Estimates for ideal, clean interfaces

Fm-3m Al(111) on P63/mmc Tc(0001) | ML-r²SCAN+rVV10 | work of separation: 4.7 J/m²
Pm-3m BaNbO3(100) on Pnma BeAl2O4(010) | ML-r²SCAN+rVV10 (remark: this method failed a lab check: work of separation) | work of separation: 1.4 J/m²
film of M-GdNbO4(010) on orthorhombic AgCuS(001) | ML-r²SCAN+rVV10 | work of separation: 0.6 J/m²
film of tetragonal ZrAl3(001) on rhombohedral Ti8C5(01-12) | ML-r²SCAN+rVV10 | work of separation: 2.6 J/m²
film of orthorhombic Ni3B(010) on body-centered cubic W(111) | ML-r²SCAN+rVV10 | work of separation: 5.5 J/m²
film of orthorhombic Ta5B6(010) on rhombohedral RbLuO2(10-14) | ML-r²SCAN+rVV10 (remark: this method failed a lab check: work of separation) | work of separation: 1.3 J/m²
Zn(0001)/V-terminated V2AlC(0001) interface | ML-r²SCAN+rVV10 (remark: this method has passed no lab check, and failed one on pairs that react) | work of separation: 3.3 J/m²
film of hexagonal Ti2AlC(0001) on Chevrel-phase Mo3Te4(10-11) | ML-r²SCAN+rVV10 | work of separation: 2.6 J/m²